YSc2ZrAs4 (P2/m, monoclinic) was studied in ML-DFT-r2SCAN, where its bulk modulus B equals 98 GPa.
Within ML-DFT-r2SCAN, WPdZn2 (P4/mmm, tetragonal) is found to have a bulk modulus B of 184 GPa.